Approximate values: calculated results with some random noise added.

The entry for S for Ge in plane 4 (site 5, with 1 Ge and 3 Si as neighbours) at a contact of amorphous Ti0.50(Si,Ge)0.50 on Si0.5Ge0.5, wide sample 3 records the approximate r2SCAN (Ansatz, unrelaxed) shift of the electron barrier as about -0.50 eV.
According to approximate r2SCAN (VASP, relaxed, k points: 6), the shift of the electron barrier for Ga for Si in plane 1 (site 1, with 2 Ge and 2 Si as neighbours) at a contact of amorphous Ti0.50(Si,Ge)0.50 on Si0.5Ge0.5, sample 11 equals 0.53 eV.
Within approximate r2SCAN (Ansatz, on VASP's structure, cells: 2), the shift of the electron barrier for substitutional S on Si site 2 (5 Ti and 3 Si neighbors) in the film of the amorphous Ti0.50Si0.50/Si contact (sample 1) comes to 0.08 eV.
The shift of the electron barrier that approximate r2SCAN (Ansatz, unrelaxed, spin orbit: False) assigns to Sn in a void of the film (site 1, with 4 Ti and 5 Si as neighbours) at a contact of amorphous Ti0.50Si0.50 on Si, sample 23 is -0.16 eV.
With exchange and correlation described by approximate HSE06 + SOC, the shift of the electron barrier for the Sb-doped a-Ti0.50Si0.50/Si contact (sample 14, dopant on Si site 1 in plane 3, with 4 Si neighbors) (remark: the film changed) is about 0.06 eV.
The approximate HSE06 (Ansatz, unrelaxed) value of the shift of the electron barrier for In for Si in plane 4 (site 1, with 4 Si as neighbours) at a contact of amorphous Ti0.50Si0.50 on Si, sample 11 is 0.6 eV.
Checked the approximate r2SCAN (VASP, unrelaxed, cutoff ev: 450, datasets: semicore, spin orbit: False) shift of the electron barrier for substitutional Sb on the Ge site coordinated by 1 Ti and 4 Ge (site 1) in an amorphous Ti0.33(Si,Ge)0.67 contact layer on Si0.5Ge0.5 (sample 2) and got about -0.23 eV.
For the Al_Si defect coordinated to 2 Ti and 3 Si at site 3 in plane 1 of Si/a-Ti0.50Si0.50 junction sample 10, the shift of the electron barrier at the approximate r2SCAN (VASP, relaxed) level of theory is about 0.2 eV.
For the P-doped a-Ti0.50(Si,Ge)0.50 contact on Si0.5Ge0.5 (sample 11, dopant on Si site 1 in the film, next to 2 Ge + 2 Si), the shift of the electron barrier expected from approximate r2SCAN (VASP, relaxed) is about -0.27 eV.
The entry for As for Si in the film (site 11, with 4 Ti and 3 Si as neighbours) at a contact of amorphous Ti0.50Si0.50 on Si, wide sample 5 records the approximate HSE06 + SOC shift of the electron barrier as about -0.04 eV.
Note on In in a void of the film (site 1, with 1 Ti and 8 Si as neighbours) at a contact of amorphous Ti0.50Si0.50 on Si, sample 25: shift of the electron barrier with approximate r2SCAN (VASP, relaxed, spin orbit: False) is 0.20 eV.
For S for Ge in plane 1 (site 3, with 1 Ti and 3 Si as neighbours) at a contact of amorphous Ti0.50(Si,Ge)0.50 on Si0.5Ge0.5, sample 21, approximate r2SCAN (VASP, relaxed) gives the shift of the electron barrier as 0.04 eV.
